Estimates, from a fitted model

For each compound: ML-estimated mean atomic volume [Å³]; ML-estimated thermal conductivity λ [W/mK]; ML-estimated modulus of elasticity [GPa]
MnLa2CuO13S4 | 13.5, 2.19, 72
NiTeH6S7 | 16.8, 1.35, 26.6
AgH3C3S3N3Br | 15.7, 1.13, 16.5
AlBr5O14 | 15.1, 2.10, 39.0
Ga5NdMgO10 | 11.6, 3.43, 170
Y2SSe1.8Te0.2 | 26, 1.60, 78
Ba6SO2 | 42, 1.56, 18.3
Os4Na6Sr3I2O17 | 15.5, 1.51, 67
CoSr2PO6 | 11.8, 2.96, 148
Ag4K3Si3BF22 | 14.1, 0.61, 31.1
SnP2 (space group Pbam) | 21, 6.6, 63
Mo2BiNdO9 | 14.6, 1.34, 87
K3TbV2O8 | 16.4, 2.19, 64
ZnYRbSe3 | 28, 1.22, 43.6
HgO5NH3Br2Cl2 | 16.6, 0.70, 16.7
AlH6C2Cl5F4 | 15.2, 1.35, 12.0